According to ML-HSE06 + spin-orbit coupling, Zn0.3125Cd0.6875Te/CdS0.5625Te0.4375, strained to Hg0.5625Cd0.4375Te (001) (remark: this method failed a lab check) has a conduction band step from Zn0.3125Cd0.6875Te to CdS0.5625Te0.4375 of -0.49 eV.
At the ML-HSE06 + spin-orbit coupling level, Cd0.375Mg0.625Te/Zn0.1875Cd0.8125Se0.25Te0.75, strained to CdTe (110) (remark: this method failed a lab check) shows a conduction band step from Cd0.375Mg0.625Te to Zn0.1875Cd0.8125Se0.25Te0.75 of -0.88 eV.